Machine-learning estimates, not calculations

surrogate r2SCAN+rVV10 run on Co2AlSi2(0001) [P-3m1]/MgGeAs2(110) [I-42d] interface (remark: this method failed a lab check: work of separation) finished: work of separation = 1.37 J/m²
surrogate r2SCAN+rVV10 run on Ibam Ti6Ge5(011) on R-3c Ga2O3(10-11) (remark: this method failed a lab check: work of separation) finished: work of separation = 2.65 J/m²
surrogate r2SCAN+rVV10 run on Fe3Si(111) [Fm-3m]/Ag3Sn(100) [Pmmn] interface finished: work of separation = 2.44 J/m²
surrogate r2SCAN+rVV10 run on CuGaS2(110) [I-42d]/InAs(110) [F-43m] interface finished: work of separation = 0.5 J/m²